Estimates, from a fitted model

For each compound: ML-estimated bulk modulus [GPa]; ML-estimated formation enthalpy [eV/atom]
Y2Ge4N6C 113 -0.66
nickel aluminum tantalum nitride Ni3.04Al0.88Ta0.072N0.008 182 -0.40
LaCo4Ge3As9 116 -0.41
CoH 196 0.01
calcium barium selenide Ca0.9Ba0.1Se 51 -2.30
aluminum tantalum oxide Al2Ta5O16 205 -3.13
InScF6 12.2 -3.52
K6SiNi3C6O20 51 -1.87
Ca3Ga8Ni3 intermetallic 75 -0.51
Te3P2 27.5 0.04
Ho2Be2VRh2 117 -0.52
Nb5SiB2 227 -0.70
Mn0.8Ge0.21Te 33.3 -0.43
Ti0.99Ca0.01H2 132 -0.49
AuPt intermetallic 227 0.03
rubidium cesium nickel chloride Rb0.1Cs0.9NiCl3 21.5 -1.59